Formula & Symmetry & System & Functional & Remark & (+/0) CTL above the VBM [eV] \\
\hline
LiSr4CeZn4P7 & R3m & interstitial H & ML-DFT-HSE06 & further charges may be stable & 0.7 \\